compound & symmetry & system & method & surface energy σ [J/m^2] \\
\hline
Na₂Cu₂NpTe₄(011) surface & P1̄ & - & ML-r²SCAN & 0.3 \\
La6In5Sn & Immm & (011) surface & ML-r²SCAN & 0.9 \\
Y₅BiP₄(0001) surface & R3̄m & - & ML-r²SCAN & 1.3 \\
KPdF4 & C2/m & (100) surface & ML-r²SCAN & 0.2 \\
ZrNbB & Cmcm & (021) surface & ML-r²SCAN+rVV10 & 2.7 \\
Sr3Ca2Be5O10 & Pna21 & (100) surface & ML-r²SCAN & 1.2 \\
Tl₂EuO₃(101̄1) surface & P3̄m1 & - & ML-r²SCAN+rVV10 & 0.6 \\
Pt₁₅CuSi₈(001) surface & I4̄m2 & - & ML-r²SCAN & 1.5 \\